This document contains no calculations or measurements, only machine-learned estimates of what each named method would give. Some random noise has been added.

If estimated HSE06 is used for a platinum dopant on a boron site adjacent to a boron vacancy (PtB–VB) in zinc-blende boron nitride, the resulting complex binding energy (neutral defects, > 0 is attractive) is 3.22 eV.
Property: relaxed adhesion energy (work per area to split the interface, minimized over which surface keeps the impurity); system: titanium nitride (001) deposited over 4.4 atoms of H per square nanometre on titanium disilicide (111) (C49 structure) (remark: this method has passed no lab check, and failed one on pairs that react); estimated r2SCAN+rVV10 value: about 0.9 J m-2.
Estimated HSE06 predicts the binding energy (positive if they attract) (between neutral defects) for B on Al's site next to S on N's site in wurtzite AlN (P63mc) to be about 2.18 eV.
In the estimated HSE06 description of a tungsten–strontium defect pair (Wᵢ–Sr_Sn) in rutile SnO₂ (P4₂/mnm), the pairing energy for neutral defects (> 0 is attractive) is 4.9 eV.
The table lists the estimated r²SCAN minimum segregation energy (interface minus semiconductor interior, at the most favourable site) for Zn occupying one Si site at the junction of trivanadium silicide and silicon(110) (remark: an idealized interface) as -1.6 eV.
For a single Au interstitial sitting between the La0.8Si0.2O1.6 film and the silicon(001) surface (remark: an idealized interface; a learned potential made the glass), the interfacial segregation energy (energy at the preferred interface site, taking the semiconductor interior as zero) expected from estimated r²SCAN is -1.0 eV.
Checked the estimated HSE06 interstitial detachment energy (cost of moving the added interstitial far from the cluster, all species neutral) for the defect in Si made by adding an interstitial Cr atom to a vacancy with four In on neighbouring lattice sites and got 1.5 eV.
For a nearest-neighbor Pd_{i}–Bi_{S} pair in cubic zinc sulfide, estimated HSE06 gives the binding energy (positive if they attract) (between neutral defects) as 2.8 eV.
Method: estimated HSE06; property: binding energy (positive if they attract) (between neutral defects); structure: a W–Br defect pair (W_Ge–Br_Ge) in Ge; value: 2.0 eV.
Estimated HSE06 E_bind (positive means attraction) for neutral defects for Fe on Mo's site next to interstitial Cu in 2H-MoS2 (P63/mmc): about 1.3 eV.
Estimated r2SCAN+rVV10 predicts the relaxed work of separation for AgMg(110) on molybdenum diboride (10-14) (rhombohedral molybdenum diboride structure) with N at 1/3 monolayer coverage where the two meet (remark: this method has passed no lab check, and failed one on pairs that react) to be 2.98 J m-2.
In the case of P at a site normally held by Si at the junction of yttrium and silicon(111) (remark: an idealized interface), the segregation energy (final minus initial energy as the dopant leaves the semiconductor interior for the best interface site) from estimated r²SCAN is -3.0 eV.
The table lists the estimated HSE06 E<sub>b</sub> for neutral defects (positive = bound) for the Cr<sub>i</sub>-Ti<sub>i</sub> associate in 2H-WSe<sub>2</sub> (P6<sub>3</sub>/mmc) as about 2.3 eV.
The short answer is that the estimated r²SCAN segregation energy per atom (most stable interface position minus a position inside the semiconductor) for the Pt3In/silicon(110) heterointerface hosting interstitial Cr (remark: an idealized interface) is about -2.0 eV.
The estimated r2SCAN+rVV10 prediction for the relaxed work of separation of a film of niobium(110) on Ti-terminated pentatitanium trisilicide (0001) (Mn5Si3 structure) with 3.5e14 Mn atoms per square centimetre at the interface (remark: this method has passed no lab check, and failed one on pairs that react) is about 3.8 J m-2.
